Ru$_4$Pd$_3$Sc$_4$Mg (I4mm)
functional: ML-r2SCAN meta-GGA
incompressibility: 148 GPa

MgBeGe$_2$As$_4$ (I$\bar{4}$2m)
functional: ML-r2SCAN meta-GGA
incompressibility: 68 GPa

CaGe3S4 (Pa-3)
functional: ML-r2SCAN+rVV10
incompressibility: 41 GPa

Y$_4$S$_2$AuSb$_8$ (P$\bar{4}$m2)
functional: ML-r2SCAN+rVV10
incompressibility: 71 GPa

Cu$_7$Ga$_4$Zn$_{11}$Sr$_9$ (P6$_3$mc)
functional: ML-r2SCAN meta-GGA
incompressibility: 49 GPa

NpP$_2$O$_6$F$_2$ (R32)
functional: ML-r2SCAN+rVV10
incompressibility: 47 GPa

Ti$_2$Sr$_5$N$_6$ (Pbam)
functional: ML-r2SCAN meta-GGA
incompressibility: 82 GPa

Cu$_3$Co$_3$Hf$_2$ (Pm)
functional: ML-r2SCAN meta-GGA
incompressibility: 156 GPa